Q: What does ML-r2SCAN+rVV10 give for palladium (111) on calcium titanate (100) (orthorhombic perovskite structure) (remark: this method failed a lab check)?
A: The W_sep is 1.09 J m⁻².

Task: estimate the ML-r2SCAN+rVV10 result for barium (110) on lithium tantalate (11−20) (lithium niobate structure) (remark: this method failed a lab check).
Answer: W_sep 1.40 J m⁻²

Q: What does ML-r2SCAN+rVV10 give for cadmium (0001) on nickel germanide (210) (MnP structure) (remark: this method failed a lab check)?
A: The W_sep is 1.46 J m⁻².

Q: What does ML-r2SCAN+rVV10 give for CoAl(110) on GeO2(110) (rutile structure) (remark: this method failed a lab check)?
A: The W_sep is 1.58 J m⁻².

Task: estimate the ML-r2SCAN+rVV10 result for bismuth (0001) on lanthanum aluminate (11−20) (rhombohedral perovskite structure) (remark: this method failed a lab check).
Answer: W_sep 0.39 J m⁻²

Task: estimate the ML-r2SCAN+rVV10 result for platinum (111) on tantalum nitride (10−11) (ε-TaN structure) (remark: this method failed a lab check).
Answer: W_sep 3.95 J m⁻²

Q: What does ML-r2SCAN+rVV10 give for ruthenium aluminide (110) on VSi-terminated trivanadium silicide (001) (A15 structure) (remark: this method failed a lab check)?
A: The W_sep is 4.56 J m⁻².

Q: What does ML-r2SCAN+rVV10 give for rhenium (0001) on tantalum carbide (110) (rock salt structure) (remark: this method failed a lab check)?
A: The W_sep is 5.34 J m⁻².

Q: What does ML-r2SCAN+rVV10 give for palladium (111) on boron arsenide (110) (zinc blende structure) (remark: this method failed a lab check)?
A: The W_sep is 2.75 J m⁻².

Task: estimate the ML-r2SCAN+rVV10 result for platinum (001) on beryllium oxide (10−10) (wurtzite structure) (remark: this method failed a lab check).
Answer: W_sep 0.89 J m⁻²

Task: estimate the ML-r2SCAN+rVV10 result for iridium (001) on silicon carbide (11−20) (4H structure) (remark: this method failed a lab check).
Answer: W_sep 4.23 J m⁻²

Task: estimate the ML-r2SCAN+rVV10 result for CuZn (110) on tungsten disilicide (101) (molybdenum disilicide structure) (remark: this method failed a lab check).
Answer: W_sep 2.90 J m⁻²